Neural-network predictions for known or invented materials (not first-principles results)

## a-La0.79Hf0.21O1.605
ML-r²SCAN+rVV10 results
remark: a learned potential made the glass
Young's modulus: 87 GPa

## amorphous Ti49Ta34Si17 oxide
ML-r²SCAN+rVV10 results
remark: a learned potential made the glass
Young's modulus: 94 GPa

## amorphous Ta57B29Hf14 oxide
ML-r²SCAN+rVV10 results
remark: a learned potential made the glass
Young's modulus: 83 GPa

## a-Hf0.45Si0.37Zn0.18O1.82
ML-r²SCAN+rVV10 results
remark: a learned potential made the glass
Young's modulus: 103 GPa

## a-Mg0.52In0.48O1.24
ML-r²SCAN+rVV10 results
remark: a learned potential made the glass
Young's modulus: 118 GPa

## a-Sn0.78Si0.14W0.08O2.08
ML-r²SCAN+rVV10 results
remark: a learned potential made the glass
Young's modulus: 105 GPa

## amorphous Co79La12Zr9 alloy
ML-r²SCAN results
remark: a learned potential made the glass; the modulus is about 15% above a fully relaxed glass's
Young's modulus: 94 GPa

## a-Hf0.64Sc0.2Al0.11Ta0.05O1.87
ML-r²SCAN+rVV10 results
remark: a learned potential made the glass
Young's modulus: 146 GPa